# Learned estimates of DFT results

* monoclinic NbGa3Se2S3 (space group Cc, #9): ML-HSE06 predicted energy gap 1.34 eV
* amorphous Se-As-S (30 at.% As and 16 at.% S, balance Se): ML-r2SCAN+D3 (remark: a learned potential made the glass) formation energy per atom (ΔEf) 0.00 eV per atom
* amorphous As-Ti-S (37 at.% Ti and 18 at.% S, balance As): ML-r2SCAN+rVV10 (remark: a learned potential made the glass) mass density 4.62 g/cm³
* orthorhombic Sr2CaAu (space group Pnma, #62): ML-r2SCAN ħω_p 2.14 eV
* trigonal YNiIO6 (space group P312, #149): ML-r2SCAN+U bulk modulus B0 143 GPa
* amorphous Ti68Ta21Ge11 oxide: ML-r2SCAN (remark: a learned potential made the glass) static relative permittivity 23.2
* hexagonal Fe2(SO3)3 (space group P63/m, #176): ML-r2SCAN+U predicted energy gap 2.26 eV
* single-layer ZrNCl on a HfN(100) electrode: ML-r2SCAN+rVV10 with HSE06 band edges (remark: this method failed a lab check) n-type Schottky barrier -0.25 eV
* single-layer MoTe2 on a 1T-TaSe2 electrode: ML-r2SCAN+rVV10 with HSE06 band edges (remark: this method failed a lab check) n-type Schottky barrier 1.08 eV
* orthorhombic Ni2NbF7 (space group Cmc21, #36): ML-HSE06 predicted energy gap 2.36 eV
* (103)-oriented tetragonal SbTa2B3O12 surface (space group I41/amd, #141): ML-r2SCAN ionization energy 7.49 eV
* monoclinic Zr5WO13 (space group P21/c, #14): ML-HSE06 optical dielectric constant 4.65
* trigonal SeTe (space group P-3m1, #164), v_Se migration, path: the easiest: ML-r2SCAN+rVV10 on a learned potential's paths migration energy ΔEm 0.78 eV
* (001)-oriented tetragonal Zr2FeAu surface (space group P4/mmm, #123): ML-r2SCAN workfunction 4.31 eV
* YSn3 on InGaAs2(001): ML-r2SCAN interface energy per unit area -0.06 J m⁻²
* triclinic OsSi2P4 (space group P1, #1): ML-r2SCAN optical dielectric constant 14.7
* rhombohedral Be12GeON6 (space group R-3, #148): ML-r2SCAN predicted energy gap 2.16 eV
* trigonal SrAsSeO6 (space group P-31c, #163), at 300 K: ML-r2SCAN isotope-pure lattice thermal conductivity (LTC) 6.2 W/mK
* monoclinic In8Fe2Si4P4C3 (space group Pm, #6): ML-r2SCAN formation energy from the elements -0.04 eV per atom
* tetragonal Ga2GeSe (space group I-42d, #122), Si replacing Ga: ML-HSE06 (remark: further charges may be stable) charge-state transition level (0/1+) referenced to the VBM 1.20 eV
* Lu2GeI2 homobilayer: ML-r2SCAN+rVV10 (remark: this method failed a lab check) work of separation 0.239 J m⁻²
* CaGd2O4 (space group Pnma): ML-r2SCAN (remark: without LO-TO splitting) top zone-centre optical mode 619 1/cm
* tetragonal MoIn7Mg8Cu16 (space group I-42m, #121): ML-r2SCAN+rVV10 bulk modulus B0 96 GPa
* (102)-oriented tetragonal Mg5Hf surface (space group P4/mmm, #123): an ML model of the study of adsorption in HSE06+D4 (starting from r2SCAN+rVV10's structures) ΔE_O* (HSE06+D4) -2.71 eV
* monoclinic Pd4GaTe (space group P21/m, #11): ML-r2SCAN ħω_p 3.81 eV
* cubic TaFeGa2 (space group Fm-3m, #225): ML-r2SCAN formation energy from the elements 0.03 eV per atom
* amorphous SiO2/HfO2 interface modified by an oxide layer of 75 at.% Sr and 25 at.% Ge on a cation basis: ML-r2SCAN (remark: a learned potential made the glass; this method failed a lab check; the HfO2 is largely crystalline) shift in threshold voltage -0.923 V
* La(111) in contact with Mo-terminated MoC(0001): ML-r2SCAN+rVV10 (remark: this method failed a lab check) work of separation 2.90 J m⁻²
* KNbO3/PbTiO3 interface grown on La0.5Y0.5ScO3(001): an ML model of a dielectric-dependent hybrid+SOC (remark: this method failed a lab check) CBO (PbTiO3 relative to KNbO3) 0.45 eV
* interface between a-B0.7Sn0.3O1.2N0.3 and single-layer WSe2: ML-r2SCAN with hybrid band edges (remark: a learned potential made the glass; this method failed a lab check) conduction band offset (B0.7Sn0.3O1.2N0.3 relative to WSe2) 0.69 eV
* hexagonal IrBO3 (space group P6322, #182): ML-HSE06 predicted energy gap 3.41 eV
* amorphous SiLaON (31.4 at.% Si, 3.5 at.% La, 59.2 at.% O and 5.9 at.% N): ML-r2SCAN (remark: a learned potential made the glass) formation energy per atom (ΔEf) -2.79 eV per atom